Surrogate-model predictions

Formula  Functional  Remark  Result
InP(110)/CsH(100) interface  ML-predicted r2SCAN+rVV10  -  work of interfacial separation 0.58 J m-2
Nb5N6(0001)/Be2C(111) interface  ML-predicted r2SCAN+rVV10  this method failed a lab check: work of separation  work of interfacial separation 2.53 J m-2
Pt(001)/Y-terminated YB2(0001) (aluminium diboride structure) interface  ML-predicted r2SCAN+rVV10  this method has passed no lab check, and failed one on pairs that react  work of separation (WoS) 5.26 J m-2
CuPd(110) on Al2SiO5(001) (andalusite structure)  ML-predicted r2SCAN+rVV10  this method failed a lab check: a work of adhesion's change between two substrates  work of separation (WoS) 0.91 J m-2
Pnma Cr3C(010) on P63mc CdBr2(0001) [4H polytype]  ML-predicted r2SCAN+rVV10  this method failed a lab check: work of separation  work of interfacial separation 0.75 J m-2
Pm-3m NdZn(110) on P4/mbm Hf3Si2(110)  ML-predicted r2SCAN+rVV10  -  work of interfacial separation 3.04 J m-2
YB4(100)/CaZn2P2(0001) interface  ML-predicted r2SCAN+rVV10  this method failed a lab check: work of separation  work of interfacial separation 2.06 J m-2
VB(010)/SrMg(110) interface  ML-predicted r2SCAN+rVV10  -  work of interfacial separation 2.09 J m-2